Source of all values: a machine-learned model estimating the named method's output, not calculations or measurements. Some random noise has been added.

For one sodium atom in an interstitial position at the boundary between SiGe(100) and a film of alpha-FeSi2 (tetragonal) (remark: an idealized interface), we find the ML-estimated r2SCAN segregation energy (minimum dopant energy over interface sites minus its energy within the semiconductor) to be -2.02 eV.
Within the ML-estimated r2SCAN approximation, the dopant segregation energy for a single iron interstitial at the HfGe (FeB type)/Si(110) interface (remark: an idealized interface) takes the value -2.7 eV.
[ML-estimated r2SCAN] The segregation energy per dopant atom for sulfur at a site normally held by Si at an interface site in the Pt2Si/Si(110) stack (remark: an idealized interface) is -1.9 eV.
For interstitial copper sitting between the CaGe film and the Si(100) surface (remark: an idealized interface), the best-site segregation energy (interface minus semiconductor interior) expected from ML-estimated r2SCAN is -0.9 eV.
The ML-estimated r2SCAN result for the interface segregation energy (referenced to the dopant inside the semiconductor, negative if the best interface site attracts it) of antimony on a host lattice site at the interface of Si(100) with an overlayer of ScGe (CrB type) (remark: an idealized interface) is -1.22 eV.
System: an interstitial palladium atom at the Si(100) face beneath a layer of NiZn (remark: an idealized interface); functional: ML-estimated r2SCAN; energy of segregation (dopant at the optimal interface site minus dopant in the semiconductor): -1.37 eV.
If you need the segregation energy (best interface site versus semiconductor bulk, negative values favour pile-up) for a single fluorine interstitial placed at the HfSi2 (C49)-on-Ge(110) interface (remark: an idealized interface), ML-estimated r2SCAN gives -1.7 eV.
We report the ML-estimated r2SCAN segregation energy for interstitial gold located at the Si(100)/LaGa2 boundary (remark: an idealized interface) as about -2.7 eV.
If you need the dopant segregation energy for an interstitial sulfur atom where Pt3Ga meets Si(100) (remark: an idealized interface), ML-estimated r2SCAN gives -1.6 eV.
The interfacial dopant segregation energy for the Rh/Ge(100) heterointerface hosting interstitial oxygen (remark: an idealized interface), according to ML-estimated r2SCAN, is about -0.6 eV.
The ML-estimated r2SCAN data give the energy of segregation (dopant at the optimal interface site minus dopant in the semiconductor) for the S_i defect at the plane of contact between Zn and Si(100) (remark: an idealized interface) as about -2.5 eV.
Based on ML-estimated r2SCAN, the segregation energy per dopant atom for an interface between amorphous Al0.6Si0.4O1.7 and Si(100) containing substitutional zinc on the Si site (remark: an idealized interface; a learned potential made the glass) is estimated at -0.39 eV.
The entry for nitrogen on the Si sublattice sitting between the Tl film and the SiGe(110) surface (remark: an idealized interface) records the ML-estimated r2SCAN segregation energy (minimum dopant energy over interface sites minus its energy within the semiconductor) as -1.5 eV.
Based on ML-estimated r2SCAN, the best-site segregation energy for a substitutional indium atom at the Si(100) face beneath a layer of amorphous B0.9Hf0.1O1.55 (remark: an idealized interface; a learned potential made the glass) is estimated at -0.50 eV.
Our ML-estimated r2SCAN estimate of the interfacial segregation energy for the Ag/SiGe(100) heterointerface hosting substitutional antimony (remark: an idealized interface) is -1.4 eV.
If you need the segregation energy (final minus initial energy as the dopant leaves the semiconductor interior for the best interface site) for substitutional sulfur at an interface site in the NiSi2/Si(110) stack (remark: an idealized interface), ML-estimated r2SCAN gives -1.11 eV.
The table lists the ML-estimated r2SCAN segregation energy (minimum dopant energy over interface sites minus its energy within the semiconductor) for an interstitial niobium atom at the Si(111) face beneath a layer of IrGe (MnP type) (remark: an idealized interface) as about -2.7 eV.
Result for a single molybdenum interstitial at the junction of Li and Ge(100) (remark: an idealized interface), ML-estimated r2SCAN level, best-site segregation energy: -1.9 eV.
